Rough figures, taken from calculations and perturbed at random

In2O3 [Ia-3], migration of interstitial potassium, bixbyite, charge +1
functional: approximate r2SCAN
migration barrier (in all three dimensions): 1.55 eV

zinc-blende CdTe, interstitial H atom [+1]
functional: approximate HSE06
diffusion barrier (in all three dimensions): 0.57 eV

TiSi2 [Fddd], mobile interstitial N, C54
functional: approximate r2SCAN
migration barrier (along [0 1 1]): 1.45 eV

SiC [F-43m], diffusing Ga interstitials with charge +3, 3C
functional: approximate r2SCAN
diffusion barrier (in all three dimensions): 2.9 eV

Al2O3 [C2/m], interstitial Co atoms [0], θ-phase, unpaired electrons: 1
functional: approximate HSE06
migration barrier (along [0 1 0]): 0.15 eV

ZnSe [F-43m], Br_i in the +1 charge state, zinc-blende
functional: approximate r2SCAN
rate-limiting migration barrier (in all three dimensions): 0.82 eV

SnO2 [P42/mnm], K atom at an interstitial site [+1], rutile
functional: approximate HSE06
activation energy for migration (along [0 0 1]): 0.1 eV

MoS2 [P63/mmc], 0 state of substitutional Se on the S sublattice diffusing with a S vacancy, bulk 2H
functional: approximate r2SCAN
remark: At the highest saddle the closed shell isn't the lowest electronic state; If the spin changes on the way, to 2 unpaired electrons, the barrier in r2SCAN could be as low as 2.49 eV; If the spin changes on the way, to 2 unpaired electrons, the barrier in HSE06 could be as low as 2.41 eV
kinetic barrier to long-range diffusion (within the (0 0 1) plane): 2.23 eV

BN [F-43m], Y(B) diffusing via V(B) in the -3 charge state, zinc-blende
functional: approximate r2SCAN
activation energy for migration (in all three dimensions): 4.85 eV

AlN [P63mc], tantalum migration by the interstitial mechanism, wurtzite, charge +2, unpaired electrons: 1
functional: approximate HSE06
migration barrier (within the (0 0 1) plane): 1.51 eV

MgO, Ti atom at an interstitial site in the +4 charge state, rock-salt
functional: approximate HSE06
remark: In r2SCAN another form that isn't compact lies up to 0.3 eV below the one that the barrier counts from
migration barrier (in all three dimensions): 2.79 eV

GaP, Au interstitial in the -1 charge state, zinc-blende
functional: approximate r2SCAN
migration barrier (in all three dimensions): 0.84 eV

HfO2, K in interstitial configuration in the +1 charge state, polar orthorhombic
functional: approximate r2SCAN
diffusion barrier (along [1 0 0]): 2.03 eV

rock-salt TiC, interstitially diffusing N
functional: approximate r2SCAN
energy barrier for diffusion (excluding formation) (in all three dimensions): 2.39 eV

ZrSiO4 [I41/amd], interstitial W diffusion, zircon-type, charge +2, unpaired electrons: 2
functional: approximate HSE06
remark: If the spin changes on the way, to 0 unpaired electrons, the barrier in r2SCAN could be as low as 0.99 eV; If the spin changes on the way, to 0 unpaired electrons, the barrier in HSE06 could be as low as 1.05 eV
migration energy (along [0 0 1]): 1.21 eV

rutile TiO2, F_O + V_O complex in the +3 charge state
functional: approximate r2SCAN
remark: The guest and the vacancy have formal charges of one sign, so they may repel, and be kept together only by the definition
migration barrier (in all three dimensions): 0.95 eV

zinc-blende ZnS, +2 state of Sn in interstitial configuration
functional: approximate r2SCAN
remark: In r2SCAN a form with the displaced host atom further from the guest, or the host further rearranged, lies up to 0.2 eV below the lowest compact form
rate-limiting migration barrier (in all three dimensions): 0.17 eV

GeO2 [P42/mnm], Si on Ge moving with a neighbouring V_Ge, q = -4, rutile
functional: approximate r2SCAN
migration energy (along [0 0 1]): 2.54 eV

ZnTe, B_int^+1, zinc-blende
functional: approximate HSE06
kinetic barrier to long-range diffusion (in all three dimensions): 1.02 eV

YF3 [Pnma], Mo interstitial in charge state +2, orthorhombic, unpaired electrons: 2
functional: approximate r2SCAN
migration barrier (along [0 1 0]): 1.87 eV

cuprite Cu2O, mobile interstitial Be in the +2 charge state
functional: approximate r2SCAN
remark: In r2SCAN a form with the displaced host atom further from the guest, or the host further rearranged, lies up to 0.1 eV below the lowest compact form; The lowest form's or the saddle's largest moves, in the smaller cell and then in HSE06, add up to over 0.8 Å, so HSE06's value is less sure
migration energy (in all three dimensions): 0.4 eV

HfSiO4 [I41/amd], interstitially diffusing Ta in the +5 charge state, zircon-type
functional: approximate r2SCAN
migration barrier (along [0 0 1]): 1.17 eV

SnO [P4/nmm], N migration by the interstitial mechanism, tetragonal, charge -1
functional: approximate r2SCAN
remark: In r2SCAN a form with the displaced host atom further from the guest, or the host further rearranged, lies up to 0.5 eV below the lowest compact form
long-range migration barrier (within the (0 0 1) plane): 1.7 eV

rhombohedral YOF, interstitially diffusing Pd with charge 0
functional: approximate r2SCAN
migration energy (within the (0 0 1) plane): 0.93 eV